Machine-learning estimates.

We ran ML-r2SCAN on Ca₄Y₇Sc₆Pt [Pmm2] and found that its lowest plasma frequency is 0.78 eV.
When SrPt₄Ga₆ [I4̄2m] is calculated with ML-r2SCAN, the lowest plasma frequency is 2.47 eV.